ML estimates for real and hypothetical materials (not simulated directly):

Sr0.5Pb0.5Hf0.75Ge0.25O3/SrZr0.25Sn0.75O3 heterostructure, strained to NdGaO3 (001) by an ML model of a dielectric-dependent hybrid with spin–orbit coupling (remark: this method failed a lab check) → valence band offset Ev(Sr0.5Pb0.5Hf0.75Ge0.25O3) − Ev(SrZr0.25Sn0.75O3) 1.52 eV
Na0.5Ag0.5TaO3/KTaO3 on Ba0.5Pb0.5TiO3(001) by an ML model of a dielectric-dependent hybrid with spin–orbit coupling (remark: this method failed a lab check) → valence band offset Ev(Na0.5Ag0.5TaO3) − Ev(KTaO3) 0.53 eV
β-(Al0.375Ga0.625)2O3/β-Al1.25In0.25Ga0.5O3 heterostructure, strained to β-Al1.5In0.5O3 (010) by an ML model of a dielectric-dependent hybrid with spin–orbit coupling (remark: this method failed a lab check) → valence band offset Ev(β-Al0.75Ga1.25O3) − Ev(β-Al1.25In0.25Ga0.5O3) 0.18 eV
CaZr0.75Ti0.25O3/LaAl0.75In0.25O3 heterostructure, strained to LaGaO3 (001) by an ML model of a dielectric-dependent hybrid with spin–orbit coupling (remark: this method failed a lab check) → valence band offset Ev(CaZr0.75Ti0.25O3) − Ev(LaAl0.75In0.25O3) -0.13 eV
PbHf0.5Ge0.5O3/KNbO3 on PbHf0.75Sn0.25O3(001) by an ML model of a dielectric-dependent hybrid with spin–orbit coupling (remark: this method failed a lab check) → valence band offset Ev(PbHf0.5Ge0.5O3) − Ev(KNbO3) 0.45 eV
PbTiO3/KNbO3 heterostructure, strained to LSAT (001) by an ML model of a dielectric-dependent hybrid with spin–orbit coupling (remark: this method failed a lab check) → valence band offset Ev(PbTiO3) − Ev(KNbO3) 1.27 eV
BiScO3/Ba0.5Ca0.5TiO3 on K0.5Ag0.5TaO3(001) by an ML model of a dielectric-dependent hybrid with spin–orbit coupling (remark: this method failed a lab check) → valence band offset Ev(BiScO3) − Ev(Ba0.5Ca0.5TiO3) 0.72 eV
Y0.5Bi0.5LuO3/K0.5Na0.5NbO3 heterostructure, strained to KNb0.5Sb0.5O3 (001) by an ML model of a dielectric-dependent hybrid with spin–orbit coupling (remark: this method failed a lab check) → valence band offset Ev(Y0.5Bi0.5LuO3) − Ev(K0.5Na0.5NbO3) 1.02 eV
SrZrO3/La0.5Bi0.5ScO3 heterostructure, strained to KNbO3 (001) by an ML model of a dielectric-dependent hybrid with spin–orbit coupling (remark: this method failed a lab check) → valence band offset Ev(SrZrO3) − Ev(La0.5Bi0.5ScO3) -1.35 eV
β-(Al0.375Ga0.625)2O3/β-(Al0.75Ga0.25)2O3 heterostructure, strained to β-Al1.25In0.5Ga0.25O3 (001) by an ML model of a dielectric-dependent hybrid with spin–orbit coupling (remark: this method failed a lab check) → valence band offset Ev(β-Al0.75Ga1.25O3) − Ev(β-Al1.5Ga0.5O3) 0.24 eV
SrSnO3/Sr0.5Ca0.5Sn0.25Ti0.75O3 heterostructure, strained to KTaO3 (001) by an ML model of a dielectric-dependent hybrid with spin–orbit coupling (remark: this method failed a lab check) → valence band offset Ev(SrSnO3) − Ev(Sr0.5Ca0.5Sn0.25Ti0.75O3) -0.66 eV
CaHfO3/PbZr0.75Ti0.25O3 heterostructure, strained to KTaO3 (001) by an ML model of a dielectric-dependent hybrid with spin–orbit coupling (remark: this method failed a lab check) → valence band offset Ev(CaHfO3) − Ev(PbZr0.75Ti0.25O3) -1.33 eV
K0.5Ag0.5NbO3/SrTiO3 heterostructure, strained to Sr0.5Pb0.5HfO3 (001) by an ML model of a dielectric-dependent hybrid with spin–orbit coupling (remark: this method failed a lab check) → valence band offset Ev(K0.5Ag0.5NbO3) − Ev(SrTiO3) 0.05 eV
SrHf0.5Sn0.5O3/KTa0.5Sb0.5O3 heterostructure, strained to Sr0.5Pb0.5Zr0.5Sn0.5O3 (001) by an ML model of a dielectric-dependent hybrid with spin–orbit coupling (remark: this method failed a lab check) → valence band offset Ev(SrHf0.5Sn0.5O3) − Ev(KTa0.5Sb0.5O3) -0.30 eV
β-(In0.25Ga0.75)2O3/β-Ga2O3 heterostructure, strained to β-Sc2O3 (−201) by an ML model of a dielectric-dependent hybrid with spin–orbit coupling (remark: this method failed a lab check) → valence band offset Ev(β-In0.5Ga1.5O3) − Ev(β-Ga2O3) 0.25 eV
β-Al0.5In0.25Ga1.25O3/β-Al0.5In0.5GaO3 on β-AlIn0.5Ga0.5O3(001) by an ML model of a dielectric-dependent hybrid with spin–orbit coupling (remark: this method failed a lab check) → valence band offset Ev(β-Al0.5In0.25Ga1.25O3) − Ev(β-Al0.5In0.5GaO3) -0.10 eV
PbZr0.25Ti0.75O3/PbHf0.25Ti0.75O3 heterostructure, strained to LaAl0.5Ga0.5O3 (001) by an ML model of a dielectric-dependent hybrid with spin–orbit coupling (remark: this method failed a lab check) → valence band offset Ev(PbZr0.25Ti0.75O3) − Ev(PbHf0.25Ti0.75O3) 0.00 eV
SrHf0.25Ge0.75O3/NaNb0.75Sb0.25O3 heterostructure, strained to SrHf0.25Ge0.75O3 (001) by an ML model of a dielectric-dependent hybrid with spin–orbit coupling (remark: this method failed a lab check) → valence band offset Ev(SrHf0.25Ge0.75O3) − Ev(NaNb0.75Sb0.25O3) 0.28 eV
BiScO3/NaNbO3 heterostructure, strained to LaScO3 (001) by an ML model of a dielectric-dependent hybrid with spin–orbit coupling (remark: this method failed a lab check) → valence band offset Ev(BiScO3) − Ev(NaNbO3) 0.46 eV
β-Al0.25In0.25Ga1.5O3/β-AlGaO3 heterostructure, strained to β-Al0.5Ga1.5O3 (−201) by an ML model of a dielectric-dependent hybrid with spin–orbit coupling (remark: this method failed a lab check) → valence band offset Ev(β-Al0.25In0.25Ga1.5O3) − Ev(β-AlGaO3) 0.36 eV
β-(Al0.625Ga0.375)2O3/β-(Al0.75In0.25)2O3 heterostructure, strained to β-In0.25Ga1.75O3 (010) by an ML model of a dielectric-dependent hybrid with spin–orbit coupling (remark: this method failed a lab check) → valence band offset Ev(β-Al1.25Ga0.75O3) − Ev(β-Al1.5In0.5O3) 0.19 eV
β-AlGaO3/β-Al0.25In0.5Ga1.25O3 on β-In0.25Ga1.75O3(001) by an ML model of a dielectric-dependent hybrid with spin–orbit coupling (remark: this method failed a lab check) → valence band offset Ev(β-AlGaO3) − Ev(β-Al0.25In0.5Ga1.25O3) -0.21 eV
AgNbO3/Ba0.5Sr0.5Zr0.25Hf0.75O3 heterostructure, strained to AgNbO3 (001) by an ML model of a dielectric-dependent hybrid with spin–orbit coupling (remark: this method failed a lab check) → valence band offset Ev(AgNbO3) − Ev(Ba0.5Sr0.5Zr0.25Hf0.75O3) 1.14 eV
CaSnO3/SrHfO3 on PrScO3(001) by an ML model of a dielectric-dependent hybrid with spin–orbit coupling (remark: this method failed a lab check) → valence band offset Ev(CaSnO3) − Ev(SrHfO3) -0.23 eV